Learned estimates of DFT results for real and hypothetical materials (not calculations)

formula, symmetry, case, theory, remark, result
Cs2Fr2PdTe2Cl2, Cmcm, (041) surface, ML-r2SCAN+rVV10, -, ionization potential (IP) 3.15 eV
HfN(100) contact to 1L-GaS, -, -, ML-r2SCAN+rVV10 with HSE06 band edges, this method failed a lab check, Schottky barrier height for electrons 0.57 eV
RbYSe2(20-21) surface, "P6_3/mmc, #194", -, ML-r2SCAN, -, surface energy per unit area 0.47 J m-2
CaSr2Nb3Ta8Sn5, "P4/mmm, #123", -, ML-r2SCAN+rVV10, -, rigidity modulus 37.5 GPa
P-4m2 HgCdTe2(100) [zincblende (110)] on Fm-3m NiO(100), -, -, ML-r2SCAN+rVV10, this method failed a lab check, work of separation W_sep 0.48 J m-2
NaNdBr4, "P-1, #2", -, ML-r2SCAN, -, rigidity modulus 9.5 GPa
FrGdZnS3, "Cmcm, #63", -, "ML-HSE06 with spin-orbit coupling where it matters, over all directions", -, conduction-band effective mass 1.20 m_0
Hg0.5625Mg0.4375Se/Zn0.375Cd0.5625Mg0.0625Se on ZnTe(001), -, -, ML-HSE06+SOC, this method failed a lab check, conduction band offset Ec(second layer) − Ec(first layer) 0.49 eV
BaGeTeO6, "P312, #149", N_O, ML-r2SCAN with HSE06 band edges, further charges may be stable, E(0/−) - E_VBM 3.04 eV
BaOsB(100) surface, "P4/nmm, #129", -, ML-r2SCAN, -, surface energy per unit area 0.75 J m-2
Ru(0001) contact to 1L-PdSe2, -, -, ML-r2SCAN+rVV10 with HSE06 band edges, this method failed a lab check, Schottky barrier height for electrons 1.07 eV
"AlMgHfBON glass (18.3 at.% Al, 11.4 at.% Mg, 9.6 at.% Hf, 6.4 at.% B, 27.1 at.% O and 27.1 at.% N)", -, -, ML-r2SCAN+rVV10, a learned potential made the glass, Young's modulus of elasticity 151 GPa
Mg7Si2B10, "Pmn2_1, #31", "V_Si^{×}, at the Si-rich extreme", ML-r2SCAN, -, energy of formation 1.88 eV
Ti5Ge3/InAs(001) Schottky junction, -, -, ML-r2SCAN, -, areal energy density of the interface 0.29 J m-2
Ti5Ge3/CdSe(0001) Schottky junction, -, -, ML-r2SCAN, -, areal energy density of the interface -0.08 J m-2
Hg0.5625Zn0.4375S/In0.375Al0.625As0.5P0.5 on GaAs(001), -, -, ML-HSE06+SOC, this method failed a lab check, valence band offset Ev(first layer) − Ev(second layer) -0.51 eV